These calculated values have been blurred a little, so none is exact.

We report the approximate r2SCAN+rVV10 unrelaxed work of separation W_sep for 1L h-BN on a TiN(100) electrode as about 0.5 J/m2.
We consider the crystalline Hf3ZrN4/a-HfSiO4 interface, with 7 O/nm² at the interface (remark: a learned potential made the glass), for which the approximate r²SCAN unrelaxed work of separation is 3.65 J/m2.
According to approximate r2SCAN+rVV10, the unrelaxed work of separation W_sep for 1L phosphorene on an Al(111) electrode equals about 0.60 J/m2.
Note on 1L GeSe on a Co(0001) electrode (remark: the sheet didn't stay whole): unrelaxed work of separation W_sep with approximate r2SCAN+rVV10 is about 3.0 J/m2.
System: the BeIr/a-ZrO2 interface (remark: a learned potential made the glass); functional: approximate r²SCAN; unrelaxed work of separation: about 2.61 J/m2.
For the unrelaxed work of separation W_sep of monolayer WS2 on RuAl(110), approximate r2SCAN+rVV10 yields 1.73 J/m2.
What does approximate r²SCAN give for the unrelaxed work of separation of the AgOs/a-HfSiO4 interface (remark: a learned potential made the glass)? 0.66 J/m2.
Based on approximate r²SCAN, the unrelaxed work of separation for the largely disordered AlSr/a-Al2O3 interface, with 7 O/nm² at the interface (remark: a learned potential made the glass) is estimated at 2.88 J/m2.
The unrelaxed work of separation obtained with approximate r²SCAN for crystalline Os3Ta on amorphous HfSiO4 (remark: a learned potential made the glass) is 2.69 J/m2.
Checked the approximate r2SCAN+rVV10 unrelaxed work of separation W_sep for 1L ZrS3 on a TaSe2 electrode and got about 0.37 J/m2.
We report the approximate r2SCAN+rVV10 unrelaxed work of separation W_sep for 1L SnS on a Cu(111) electrode as 1.59 J/m2.
Turning to the WZr/a-HfO2 interface (remark: a learned potential made the glass), the approximate r²SCAN unrelaxed work of separation amounts to 2.57 J/m2.
Within approximate r²SCAN, the unrelaxed work of separation for largely disordered TlW on amorphous ZrO2 with 2 O/nm² between them (remark: a learned potential made the glass) comes to 1.58 J/m2.
Modelling 1L SnS2 on a CuZn(110) electrode (remark: the sheet didn't stay whole) with approximate r2SCAN+rVV10, one finds that the unrelaxed work of separation W_sep is about 4.72 J/m2.
In approximate r²SCAN, the unrelaxed work of separation associated with the crystalline RuZn/a-Al2O3 interface, with 4.5 O/nm² at the interface (remark: a learned potential made the glass) is about 1.84 J/m2.
Method: approximate r²SCAN; property: unrelaxed work of separation; structure: crystalline Ti3Nb on amorphous HfO2 with 7 O/nm² between them (remark: a learned potential made the glass); value: about 3.50 J/m2.
Evaluating the unrelaxed work of separation for Pt3Ni on amorphous Al2O3 (remark: a learned potential made the glass) with approximate r²SCAN gives about 1.52 J/m2.
In approximate r2SCAN+rVV10, the unrelaxed work of separation W_sep associated with monolayer SnSe2 on NiSi2(110) is 0.76 J/m2.
